Machine-learning estimates, not calculations

beta-SiC, pair made of a Ge substitutional on Si and Cu in an interstitial position / ML-predicted HSE06 / complex binding energy (> 0 is attractive) for (Ge_Si-Cu_i)⁺ formed from Ge_Si⁰ + Cu_i⁺: 0.08 eV
α-Al2O3, pair made of a Sn substitutional on Al and Co in an interstitial position / estimated HSE06 / complex binding energy (> 0 is attractive) for (Sn_Al-Co_i)⁰ formed from Sn_Al⁻ + Co_i⁺: 1.17 eV
o-HfO2 (No. 29), pair made of a Sn substitutional on Hf and a Sr substitutional on Hf / ML-estimated HSE06 / complex binding energy (> 0 is attractive) for (Sn_Hf-Sr_Hf)⁴⁻ formed from Sn_Hf²⁻ + Sr_Hf²⁻: -0.34 eV
C (No. 227), pair made of a substitutional B atom and Cu in an interstitial position / ML-predicted HSE06 / complex binding energy (> 0 is attractive) for (B_C-Cu_i)⁰ formed from B_C⁻ + Cu_i⁺: 1.64 eV